Estimates, from a fitted model

# ML-estimated formation energy [eV per atom]; ML-estimated characteristic Debye temperature [K]; ML-estimated thermal conductivity λ [W/(m K)]
Nb2Sn2S7: -0.84 254 1.2
Mg2SiH2O5: -2.59 600 6.3
Mo2Pt: -0.19 370 20
EuBr3: -2.03 149 1.1
Cs6Cd2Ge4Ru3O19: -1.73 257 1.4
MgN2: -0.31 573 14
Al0.837Ga0.093B2: -0.11 835 120
CaPb: -0.61 164 32